## LaAs2P3(100) slab (P2_1/m)
an ML model of the study of adsorption in HSE06+D4 (starting from r2SCAN+rVV10's structures) results
adsorption energy of S by HSE06+D4: -0.63 eV

## Cr3Ni49GePt7 (Cm), (100) surface
ML-r²SCAN results
adsorption energy of NH3 by r2SCAN: -1.22 eV

## CaLaTi2O6 (Pmn21), (110) surface
ML-r²SCAN results
adsorption energy of F by r2SCAN: -3.04 eV

## LiYTe5 (Cmcm), (110) surface
ML-RPBE results
adsorption energy of H by RPBE: 0.56 eV